Throughout this document, values are a machine-learned model's estimates of what the named functional would produce, not calculations or measurements. Some random noise has been added.

Estimated r2SCAN interfacial dopant segregation energy for the O interstitial where amorphous ZrO1.71N0.19 meets SiGe3(001) (remark: an idealized interface; a learned potential made the glass): about -1.2 eV.
The estimated r2SCAN best-site segregation energy for interstitial Co at the amorphous Al2O3/Si(001) interface (remark: an idealized interface; a learned potential made the glass) is 0.09 eV.
We report the estimated r2SCAN segregation energy (dopant energy at the best interface site minus that inside the semiconductor) for the Sn-on-Si substitution in the interfacial region of ZrGe2/Si(001) (remark: an idealized interface) as about -0.6 eV.
The estimated r2SCAN result for the interface segregation energy of a substitutional Zn atom at the plane of contact between Co and Ge(110) (remark: an idealized interface) is about -1.34 eV.
The table lists the estimated r2SCAN dopant segregation energy (positive if the dopant prefers the semiconductor interior to every interface site) for an interstitial N atom at the boundary between Si(110) and a film of LaSn3 (remark: an idealized interface) as about -3.3 eV.
Going by estimated r2SCAN, the segregation energy per dopant atom for one Te atom in place of a host Si atom at the Cu/Si(111) interface (remark: an idealized interface) should be about -1.3 eV.
Entry for interstitial Ru at the interface of Y3Si5 on SiGe(001) (remark: an idealized interface): estimated r2SCAN solute segregation energy (energy with the dopant at its preferred interface site less that with it in the semiconductor) = about -2.76 eV.
